Estimated by a model fitted to DFT

Crystal	Functional	Remark	Work of separation [J/m²]
Os (0001) (P63/mmc) with a Pd5B2 (100) (C2/c) overlayer	surrogate r²SCAN+rVV10	-	4.19
Cmcm ScGe(111) on Cmc21 Ca3Ti2O7(110)	surrogate r²SCAN+rVV10	this method failed a lab check: work of separation	0.99
Ni3C (01-12) (R-3c) with a Be (0001) (P63/mmc) overlayer	surrogate r²SCAN+rVV10	-	4.16
Ag (111) (Fm-3m) with a Na (111) (Im-3m) overlayer	surrogate r²SCAN+rVV10	-	1.1
Cu (001) in contact with LiCl (001)	surrogate r²SCAN+rVV10	this method failed a lab check: a work of adhesion's change between two substrates	0.41
CdO (100) (Fm-3m) with a ScGe (111) (Cmcm) overlayer	surrogate r²SCAN+rVV10	this method failed a lab check: work of separation	1.85
Sb (0001) in contact with WSi2 (101)	surrogate r²SCAN+rVV10	this method has passed no lab check, and failed one on pairs that react	1.19
YCu5 (10-10) (P6/mmm) with an YAg (100) (Pm-3m) overlayer	surrogate r²SCAN+rVV10	-	3.01
Pm-3n Nb3Au(110) on Pc Ag2ZnSiO4(010)	surrogate r²SCAN+rVV10	this method failed a lab check: work of separation	2.99
SrTiO3 (110) (Pm-3m) with a ZrOS (100) (P213) overlayer	surrogate r²SCAN+rVV10	-	1.78
P63/mmc MnSb(10-10) on Immm V3B4(110)	surrogate r²SCAN+rVV10	-	2.58
RbSmSe2 (10-11) (R-3m) with a MgGeAs2 (110) (I-42d) overlayer	surrogate r²SCAN+rVV10	-	0.39
I4/mmm TiGa3(112) on Pm-3m TmAu(110)	surrogate r²SCAN+rVV10	-	2.42
AlB2 (10-12) (P6/mmm) with a NbN (100) (Fm-3m) overlayer	surrogate r²SCAN+rVV10	-	2.95
Ba2ZnBi2 (010) (Ibam) with a CaH2 (100) (Pnma) overlayer	surrogate r²SCAN+rVV10	-	0.59
CaO2 (001) (I4/mmm) with an YNiBi (100) (F-43m) overlayer	surrogate r²SCAN+rVV10	-	3.4